# A fitted model's guesses for real and hypothetical materials

Compound	Functional	Remark	Valence offset (film less substrate) [eV]
P4mm BaTiO3(210) on C2/c LiTa3O8(010)	ML-r2SCAN+rVV10 with HSE06 band edges	-	1.13
FeP$_2$(101) (Pnnm)/RbCl(110) (Fm$\bar{3}$m)	ML-r2SCAN+rVV10 with HSE06 band edges	-	2.69
BiScO$_3$(010) (Cc)/Sb$_2$Te$_3$(0001) (R$\bar{3}$m)	ML-r2SCAN+rVV10 with HSE06 band edges	-	-2.12
NaCl(100) (Fm$\bar{3}$m)/ScAuSn(110) (F$\bar{4}$3m)	ML-r2SCAN+rVV10 with HSE06 band edges	-	-5.18
PtGeSe(010) (Pca2$_1$)/Sr$_2$NBr(0001) (R$\bar{3}$m)	ML-r2SCAN+rVV10 with HSE06 band edges	-	0.33
C2/m BiSe2(100) on Fd-3m Ge(110), fit 2	ML-r2SCAN+rVV10 with HSE06 band edges	-	-0.63
SrTe(100) (Fm$\bar{3}$m)/RbSmO$_2$(10$\bar{1}$4) (R$\bar{3}$m), fit 2	ML-r2SCAN+rVV10 with HSE06 band edges	4f levels left out	1.44
Fm-3m BaF2(110) on Fm-3m CeO2(111)	ML-r2SCAN+rVV10 with HSE06 band edges	-	-2.37
InSe(0001) (P6$_3$/mmc)/CaMg$_2$As$_2$(10$\bar{1}$1) (P$\bar{3}$m1)	ML-r2SCAN+rVV10 with HSE06 band edges	-	-1.43
Pmn21 Cu2CdGeS4(010) on Fd-3m Ge(111)	ML-r2SCAN+rVV10 with HSE06 band edges	-	-1.10
AlAs(110) (F$\bar{4}$3m)/C(111) (Fd$\bar{3}$m)	ML-r2SCAN+rVV10 with HSE06 band edges	-	-0.11
NdSF(001) (P4/nmm)/ZnSnAs$_2$(110) (I$\bar{4}$2d)	ML-r2SCAN+rVV10 with HSE06 band edges	4f levels left out	-1.98
Pnma YCuS2(101) on Fm-3m MnS(100)	ML-r2SCAN+rVV10 with HSE06 band edges	-	-0.28
P63mc ZnO(0001)B on R-3m SrUO4(01-12), fit 3	ML-r2SCAN+rVV10 with HSE06 band edges	-	0.55
PbClF(001) (P4/nmm)/MoO$_3$(100) (Pnma)	ML-r2SCAN+rVV10 with HSE06 band edges	-	1.63
HoAuSn(110) (F$\bar{4}$3m)/GaSe(0001) (P6$_3$/mmc)	ML-r2SCAN+rVV10 with HSE06 band edges	4f levels left out	1.50
Pnma Ca2Sn(001) on Fm-3m NaF(100)	ML-r2SCAN+rVV10 with HSE06 band edges	-	7.04
CaZn$_2$As$_2$(0001) (P$\bar{3}$m1)/SnO$_2$(101) (P4$_2$/mnm), fit 2	ML-r2SCAN+rVV10 with HSE06 band edges	-	3.07
Pm-3m TlCl(100) on R3c BaB2O4(11-20)	ML-r2SCAN+rVV10 with HSE06 band edges	-	1.95
GdGaO$_3$(001) (Pnma)/Sb$_2$Se$_3$(101) (Pnma)	ML-r2SCAN+rVV10 with HSE06 band edges	4f levels left out	-1.97
Sb$_2$S$_3$(100) (Pnma)/Ga$_2$AsP(100) (P$\bar{4}$m2) [zincblende (110)]	ML-r2SCAN+rVV10 with HSE06 band edges	-	-1.04
P63/mmc K3Sb(10-10) on P63/mmc MoTe2(0001), fit 2	ML-r2SCAN+rVV10 with HSE06 band edges	-	0.78
Fm-3m LaN(100) on P4/mbm RbAlF4(100)	ML-r2SCAN+rVV10 with HSE06 band edges	-	6.42
MoS$_2$(0001) (P6$_3$/mmc)/BaPdS$_2$(110) (Cmcm)	ML-r2SCAN+rVV10 with HSE06 band edges	-	-0.55
Sr$_2$Ta$_2$O$_7$(010) (Cmcm)/BaSnO$_3$(100) (Pm$\bar{3}$m)	ML-r2SCAN+rVV10 with HSE06 band edges	-	-0.98
R-3m YOF(01-12) on Pnma SrCO3(100), fit 2	ML-r2SCAN+rVV10 with HSE06 band edges	-	-0.22
YCuO$_2$(11$\bar{2}$0) (P6$_3$/mmc)/Cu$_2$ZnSnS$_4$(100) (I$\bar{4}$)	ML-r2SCAN+rVV10 with HSE06 band edges	-	-0.41
KErS$_2$(0001) (R$\bar{3}$m)/ScN(100) (Fm$\bar{3}$m), fit 2	ML-r2SCAN+rVV10 with HSE06 band edges	4f levels left out	0.72
Ho$_2$O$_2$Se(0001) (P$\bar{3}$m1)/InGaO$_3$(0001) (P6$_3$/mmc)	ML-r2SCAN+rVV10 with HSE06 band edges	4f levels left out	2.66
CuCl(110) (F$\bar{4}$3m)/TiNiSn(110) (F$\bar{4}$3m)	ML-r2SCAN+rVV10 with HSE06 band edges	-	-0.80
RbLaO$_2$(10$\bar{1}$4) (R$\bar{3}$m)/ZnGa$_2$O$_4$(100) (Fd$\bar{3}$m)	ML-r2SCAN+rVV10 with HSE06 band edges	-	1.72
BaF$_2$(111) (Fm$\bar{3}$m)/Rb$_2$PtS$_2$(011) (Immm)	ML-r2SCAN+rVV10 with HSE06 band edges	-	-5.22